Rough figures, taken from calculations and perturbed at random

With approximate HSE06, we obtain for N occupying one C site in the first coordination shell of a vacant C site in 4H-SiC (P63mc) a +3/+2 level below the conduction band minimum of 2.61 eV. Calculations on a complex of the Sc-on-Hf substitution and the Mg-on-Hf substitution at nearest-neighbour separation in Hf0.5Zr0.5O2 in hafnia's polar orthorhombic form, with Hf and Zr in alternate (001) planes with approximate HSE06 (remark: the host may rearrange around Mg_Hf–Sc_Hf(+1); the host may rearrange around Mg_Hf–Sc_Hf(0)) yield a transition level below conduction band (+1/0) of 4.27 eV. Calculations on one N atom in place of a host O atom immediately neighbouring Y occupying one Hf site in monoclinic HfO2 with approximate HSE06 yield a +4/+3 transition level relative to the CBM (downward) of 5.12 eV. Calculations on a complex of one Ti atom in place of a host Si atom and C on the Si sublattice at nearest-neighbour separation in beta-Si3N4 with approximate HSE06 yield a -1/-2 level below the conduction band minimum of 1.91 eV. Calculations on C substituting for Al in α-Al2O3 (R-3c) with approximate HSE06 yield a E_C − ε(+3/+2) of 7.94 eV.